Estimates for ideal, clean interfaces

α-Th (100) on top of orthorhombic BaTiO3 (100) by estimated r2SCAN+rVV10 (remark: this method failed a lab check: work of separation) => ideal work of separation (W_sep) 2.21 J m-2
cubic ScS (100) on top of monoclinic CoGe (001) by estimated r2SCAN+rVV10 => ideal work of separation (W_sep) 2.54 J m-2